Machine-learned estimates follow: all values approximate what the named method would give, and none is a calculation or measurement. Some random noise has been added.

The predicted neutral complex binding energy for one O atom in place of a host N atom in the first coordination shell of an extra F atom between lattice sites in BN (F-43m), using estimated HSE06, is about 4.8 eV.
Note that the estimated HSE06 pairwise binding energy for an extra W atom on the monolayer captured by a vacancy left by a missing S atom in monolayer WS2 (remark: all defects neutral) is 2.0 eV.
If you need the pair binding energy for the 1NN complex of one Ni atom in place of a host Cd atom with an empty Te lattice site in zinc-blende CdTe (remark: all defects neutral), estimated HSE06 gives 0.82 eV.
The short answer is that the estimated HSE06 pair binding energy (energy of the isolated neutral defects minus that of the neutral pair) for substitutional Bi on the Sb site with a single vanadium interstitial as its nearest neighbour in zinc-blende GaSb is about 0.2 eV.
